Approximate values from a learned model for known or invented materials (not simulated directly).

Within an ML model of a dielectric-dependent hybrid with spin–orbit coupling, the La₀.₅Bi₀.₅Ga₀.₅Y₀.₅O₃/LaₓBi₁₋ₓScO₃ (x = 0.5) interface, coherently strained to (001)-oriented SrHf₀.₅Sn₀.₅O₃ (remark: this method failed a lab check) is found to have an electron barrier from the first layer into the second of -0.03 eV.